Properties predicted by machine learning for possibly hypothetical materials.

Within ML-r²SCAN, Zn3In6Os2Pt (P4/mmm) is found to have an ε2^inter(1 eV) of 30.
Within ML-r2SCAN+U, Li2CuAgO4 (C2/c) is found to have an atomic volume of 10.1 Å3/atom.
Co3Ga2Pd4 (P21) was studied in ML-r²SCAN, where its magnetization M equals 0.65 μ_B/atom.
Within ML-r2SCAN with HSE06 band edges, a native O interstitial in Zn3(VO4)2 (P21/c) (in the growth limit that most favours this defect) (remark: further charges may be stable) is found to have an E_f(q = +2, EF = E_VBM) of 0.9 eV.